Machine-learning estimates, not calculations

- Fm-3m InTe(111) on P63/mcm Y5Si3(0001): ML-r2SCAN+rVV10 work of interfacial separation 2.36 J/m^2
- Fm-3m CoSi<sub>2</sub>(111) deposited on I4<sub>1</sub>/a CaWO<sub>4</sub>(112): ML-r2SCAN+rVV10 (remark: this method failed a lab check: work of separation) work of interfacial separation 0.77 J/m^2